Output of a DFT surrogate:

When Cd₃Sc₂H₂O₅ in I4/mmm (for T = 300 K) is calculated with ML-DFT (r2SCAN), the isotopically pure κ_ph is 6 W/m·K.
When a film of KO(010) (Cmce) on Be(0001) (P6₃/mmc) is calculated with ML-r2SCAN+rVV10 (remark: this method failed a lab check), the work per unit area to separate the interface into two free surfaces is 0.6 J/m^2.
When Ba₄Pr₂Nb₅Bi₃O₂₄ (001) in I4₁/amd is calculated with an ML model of the study of adsorption in HSE06+D4 (starting from r2SCAN's structures), the OH adsorption energy (HSE06+D4) is 1.7 eV.
When CuGeTe in R3̄m is calculated with ML-vdW-DF-cx, the predicted E_gap is 0.0 eV.
When strontium calcium fluoride (SrCaF₄) in P4/mmm is calculated with ML-DFT (r2SCAN), the effective mass of holes is 3 m₀.
When V₃Ge(100) (Pm3̄n) on top of Nb₂Se₉(010) (P1̄) is calculated with ML-r2SCAN+rVV10 with HSE06 band edges (remark: this method failed a lab check), the n-SBH is 0.7 eV.
We ran ML-DFT (r2SCAN) on the (10-1) surface of Sr4Co3C5 in P-1 and found that its r²SCAN ΔE_ads(H) is -0.6 eV.
We ran ML-DFT (r2SCAN) on intermetallic LaSn₂ (001) in I4₁/amd and found that its surface formation energy is 0.6 J/m^2.
When Ta-doped HfO₂ glass (19 cation % Ta) is calculated with ML-r2SCAN+rVV10 (remark: a learned potential made the glass), the E-modulus is 142 GPa.
When CaCoPoO₅ in C2/c is calculated with ML-r2SCAN+U, the effective mass of electrons is 0.5 m₀.
When the neutral O vacancy in lanthanum molybdenum oxide (La₅Mo₂O₁₂) in C2/m (O-rich) is calculated with ML-DFT (r2SCAN), the formation energy E_f is 4.8 eV.
When Sr₅YWO₅NBr₆ in P1 is calculated with ML-r2SCAN+rVV10, the modulus of rigidity (G) is 23 GPa.
We ran ML-DFT (r2SCAN) on intermetallic SrIr₂Os (110) in Fm3̄m and found that its workfunction is 3.0 eV.
We ran ML-r2SCAN+D3 on amorphous Sb25Ge26Se26S23 (remark: a learned potential made the glass) and found that its ΔE_form is -0.1 eV/atom.
We ran ML-DFT-PBEsol on intermetallic La₂CuPd₂ (113) in Fmm2 and found that its surface formation energy is 1.0 J/m^2.
When germanium-arsenic-selenium-sulfur glass (14 at.% Ge, 41 at.% As, 20 at.% Se and 25 at.% S) is calculated with ML-r2SCAN+D3 (remark: a learned potential made the glass), the predicted band gap excluding tail states is 1.7 eV.